Within ML-r2SCAN, a (001)-oriented MnCoSiO4 surface (space group Pnma, #62) (from the bulk band edges) is found to have an ionization potential (IP) of 5.46 eV.

The (100) face of Bi2O3 (bismuth oxide) (space group Pccn, #56) (from the bulk band edges) was studied in ML-HSE06, where its ionization potential (IP) equals 5.63 eV.

The (01-12) face of In3WF6 (indium tungsten fluoride) (space group R-3, #148) (from the bulk band edges) was studied in ML-HSE06, where its ionization potential (IP) equals 4.56 eV.

Within ML-HSE06, the (1-10) face of CuAs15 (copper arsenide) (space group P-1, #2) (from the bulk band edges) is found to have an ionization potential (IP) of 5.08 eV.

Within ML-r2SCAN, a (11-20)-oriented TlSeO4 surface (space group R-3, #148) (from the bulk band edges) is found to have an ionization potential (IP) of 8.12 eV.

The (10-2) face of Cs2HgTiO4 (cesium mercury titanium oxide) (space group P21/m, #11) (from the bulk band edges) was studied in ML-r2SCAN+U, where its ionization potential (IP) equals 4.60 eV.

a (101)-oriented V6SiGe2O21 surface (space group P21, #4) (from the bulk band edges) was studied in ML-HSE06, where its ionization potential (IP) equals 9.86 eV.

The (01-1) face of Mg4SnN4 (magnesium tin nitride) (space group P-1, #2) (from the bulk band edges) was studied in ML-r2SCAN, where its ionization potential (IP) equals 4.71 eV.

Within ML-r2SCAN, the (110) surface of Nb2MoO6 (space group P-421m) (from the bulk band edges) is found to have an ionization potential (IP) of 4.75 eV.

Within ML-r2SCAN, a (10-1)-oriented Sr3Si2O7 surface (space group P21/c, #14) (from the bulk band edges) is found to have an ionization potential (IP) of 6.05 eV.

The (110) surface of CsSmMgSe3 (space group Cmcm) (from the bulk band edges) was studied in ML-r2SCAN+rVV10 (remark: 4f levels left out), where its ionization potential (IP) equals 4.61 eV.

The (101) surface of Ba3In2O6 (space group I4/mmm) (from the bulk band edges) was studied in ML-HSE06, where its ionization potential (IP) equals 4.86 eV.

The (01-12) face of GaAlO3 (gallium aluminum oxide) (space group R32, #155) (from the bulk band edges) was studied in ML-r2SCAN+rVV10, where its ionization potential (IP) equals 7.35 eV.

The (001) surface of SnGeTe2 (space group Pnma) (from the bulk band edges) was studied in ML-r2SCAN+rVV10, where its ionization potential (IP) equals 4.53 eV.

Within ML-HSE06, a (30-2)-oriented C5H8O5Zn surface (space group P21/c, #14) (from the bulk band edges) is found to have an ionization potential (IP) of 7.60 eV.

Within ML-HSE06, a (100)-oriented ScO2H surface (space group P21/m, #11) (from the bulk band edges) is found to have an ionization potential (IP) of 6.72 eV.

a (11-20)-oriented Ta6C3SO22 surface (space group R3m, #160) (from the bulk band edges) was studied in ML-r2SCAN, where its ionization potential (IP) equals 8.35 eV.

The (103) face of TlBa2Fe2F11 (thallium barium iron fluoride) (space group I4/mmm, #139) (from the bulk band edges) was studied in ML-r2SCAN+U, where its ionization potential (IP) equals 7.35 eV.

The (11-2) surface of HgMg2Se3 (space group Cc) (from the bulk band edges) was studied in ML-r2SCAN+rVV10, where its ionization potential (IP) equals 6.26 eV.

The (0001) face of CoInGaF6 (cobalt indium gallium fluoride) (space group P312, #149) (from the bulk band edges) was studied in ML-r2SCAN+U, where its ionization potential (IP) equals 6.04 eV.

The (001) face of La2MoO6 (lanthanum molybdenum oxide) (space group P212121, #19) (from the bulk band edges) was studied in ML-HSE06, where its ionization potential (IP) equals 6.75 eV.

Within ML-r2SCAN+U, the (010) surface of CsFeF4·H2O (space group C2/c) (from the bulk band edges) is found to have an ionization potential (IP) of 7.08 eV.

a (13-1)-oriented AlAgTeS surface (space group Cc, #9) (from the bulk band edges) was studied in ML-HSE06, where its ionization potential (IP) equals 6.05 eV.

The (10-11) surface of BiHfSbO6 (space group P-31c) (from the bulk band edges) was studied in ML-r2SCAN, where its ionization potential (IP) equals 6.20 eV.